Output of a DFT surrogate for known or invented materials (not simulated directly).

Within ML-r²SCAN, the (212) surface of Y16AuGa15O48 [P-1] is found to have an ionization potential of 6.19 eV.